These calculated values have been blurred a little, so none is exact.

Based on approximate DFT-HSE06, the binding energy (positive if they attract) (As_Si(+1) + v_Si(-4) → As_Si–v_Si(-3)) for the vacancy–As complex (V_Si–As_Si) in 4H-silicon carbide (remark: As_Si–v_Si can rearrange into a lower defect; v_Si(-4) may not be converged; v_Si can rearrange into a lower defect) is estimated at 1.75 eV.
Checked the approximate DFT-r2SCAN binding energy (positive if they attract) (C_O(+2) + Mg_Ga(-1) → C_O–Mg_Ga(+1)) for C on O's site next to Mg on Ga's site in beta-Ga2O3 (C2/m) (remark: the host may rearrange around C_O–Mg_Ga(+1); the host may rearrange around C_O(+2)) and got about 0.7 eV.
For the binding energy (positive if they attract) (Fermi level at mid-gap) for the vacancy–C complex (V_O–C_O) in monoclinic hafnium oxide, the approximate DFT-HSE06 value is about 1.17 eV.
The approximate DFT-HSE06 number for the binding energy (positive if they attract) (Fermi level at the conduction band's bottom) of the H–Te complex (H_i–Te_As) in GaAs (gallium arsenide) is about 0.7 eV.
We consider the vacancy–Hf complex (V_Ge–Hf_Ge) in alpha-quartz germanium dioxide (P3121) (remark: v_Ge can rearrange into a lower defect), for which the approximate DFT-r2SCAN binding energy (positive if they attract) (Hf_Ge(0) + v_Ge(-1) → Hf_Ge–v_Ge(-1)) is 2.4 eV.
Here the binding energy (positive if they attract) (Al_Zr(0) + Ca_Zr(0) → Al_Zr–Ca_Zr(0)) for Al on Zr's site next to Ca on Zr's site in monoclinic ZrO2 (P21/c) (remark: the host may rearrange around Al_Zr–Ca_Zr(0); the host may rearrange around Ca_Zr(0)) is given by approximate DFT-r2SCAN as 0.84 eV.
In this work, the binding energy (positive if they attract) (B_Si(-1) + Sb_Si(+1) → B_Si–Sb_Si(0)) for the Sb–B complex (Sb_Si–B_Si) in zinc-blende Si0.5Ge0.5 (compositionally ordered alloy) (remark: B_Si(-1) can rearrange into a lower defect) at the approximate DFT-r2SCAN level is 0.11 eV.
